Machine-learning estimates, not calculations

Calculations on an As_B-S_N pair in zinc-blende boron nitride with ML-HSE06 (remark: shallow levels aren't counted) yield a transition level above valence band (+3/+1) of 2.55 eV.